Estimates from a network trained on simulations:

When the ML GaSe/TaS₂ interface is calculated with ML-r2SCAN+rVV10, the unrelaxed work of separation W_sep is 0.26 J/m^2.
We ran ML-r2SCAN+rVV10 on the ML GaSe/Ca₂N interface and found that its unrelaxed work of separation W_sep is 1.47 J/m^2.
We ran ML-r2SCAN+rVV10 on the ML α-In₂Se₃ (octahedral In down)/WSi₂(110) interface and found that its unrelaxed work of separation W_sep is 1.44 J/m^2.
When monolayer ZrS2 on Nb(110) is calculated with ML-r2SCAN+rVV10, the unrelaxed work of separation W_sep is 2.94 J/m^2.
When the ML PtS₂/VTe₂ interface is calculated with ML-r2SCAN+rVV10, the unrelaxed work of separation W_sep is 0.29 J/m^2.
We ran ML-r2SCAN+rVV10 on the ML SnS/WSi₂(110) interface and found that its unrelaxed work of separation W_sep is 1.51 J/m^2.
When the ML BiOBr/HfSiS interface is calculated with ML-r2SCAN+rVV10, the unrelaxed work of separation W_sep is 0.23 J/m^2.
We ran ML-r2SCAN+rVV10 on monolayer MoSi2N4 on Td-WTe2 and found that its unrelaxed work of separation W_sep is 0.26 J/m^2.
We ran ML-r2SCAN+rVV10 on monolayer MoSe2 on PdBi2 and found that its unrelaxed work of separation W_sep is 0.36 J/m^2.
When monolayer MoSSe (S side down) on NbS2 is calculated with ML-r2SCAN+rVV10, the unrelaxed work of separation W_sep is 0.34 J/m^2.
We ran ML-r2SCAN+rVV10 on the ML MoSSe (S side down)/PdBi₂ interface and found that its unrelaxed work of separation W_sep is 0.40 J/m^2.
We ran ML-r2SCAN+rVV10 on the ML ZrSe₂/Cu₃Au(111) interface and found that its unrelaxed work of separation W_sep is 0.89 J/m^2.
When the ML WS₂/VN(100) interface is calculated with ML-r2SCAN+rVV10, the unrelaxed work of separation W_sep is 0.57 J/m^2.
We ran ML-r2SCAN+rVV10 on the ML GaS/VTe₂ interface and found that its unrelaxed work of separation W_sep is 0.25 J/m^2.
When monolayer MoSi2N4 on Ag(110) is calculated with ML-r2SCAN+rVV10, the unrelaxed work of separation W_sep is 0.43 J/m^2.
When monolayer TiS3 on Ru(10-10) is calculated with ML-r2SCAN+rVV10, the unrelaxed work of separation W_sep is 4.37 J/m^2.
We ran ML-r2SCAN+rVV10 on the ML MoS₂/VN(100) interface and found that its unrelaxed work of separation W_sep is 0.68 J/m^2.
We ran ML-r2SCAN+rVV10 on the ML GaTe/Os(101̄0) interface and found that its unrelaxed work of separation W_sep is 1.57 J/m^2.
We ran ML-r2SCAN+rVV10 on monolayer GeSe on NiAl(110) and found that its unrelaxed work of separation W_sep is 1.50 J/m^2.
We ran ML-r2SCAN+rVV10 on the ML MoTe₂/TiSe₂ interface and found that its unrelaxed work of separation W_sep is 0.30 J/m^2.
When the ML BiOI/Ca₂N interface is calculated with ML-r2SCAN+rVV10, the unrelaxed work of separation W_sep is 1.36 J/m^2.
When monolayer WSSe (S side down) on Sb(01-12) is calculated with ML-r2SCAN+rVV10, the unrelaxed work of separation W_sep is 0.35 J/m^2.
We ran ML-r2SCAN+rVV10 on the ML BiOCl/TaC(100) interface and found that its unrelaxed work of separation W_sep is 0.48 J/m^2.
When the ML antimonene/IrO₂(110) interface is calculated with ML-r2SCAN+rVV10, the unrelaxed work of separation W_sep is 2.43 J/m^2.
When the ML GaTe/ZrN(100) interface is calculated with ML-r2SCAN+rVV10, the unrelaxed work of separation W_sep is 1.00 J/m^2.
When monolayer HfSe2 on HfTe2 is calculated with ML-r2SCAN+rVV10, the unrelaxed work of separation W_sep is 0.23 J/m^2.
We ran ML-r2SCAN+rVV10 on the ML GaTe/In(001) interface and found that its unrelaxed work of separation W_sep is 0.31 J/m^2.
When the ML SnS/PtTe₂ interface is calculated with ML-r2SCAN+rVV10, the unrelaxed work of separation W_sep is 0.36 J/m^2.
We ran ML-r2SCAN+rVV10 on monolayer h-BN on Td-WTe2 and found that its unrelaxed work of separation W_sep is 0.25 J/m^2.
When the ML SnO/graphite interface is calculated with ML-r2SCAN+rVV10, the unrelaxed work of separation W_sep is 0.22 J/m^2.
We ran ML-r2SCAN+rVV10 on the ML WSSe (S side down)/In(001) interface and found that its unrelaxed work of separation W_sep is 0.39 J/m^2.
We ran ML-r2SCAN+rVV10 on the ML MoS₂/TiN(100) interface and found that its unrelaxed work of separation W_sep is 0.78 J/m^2.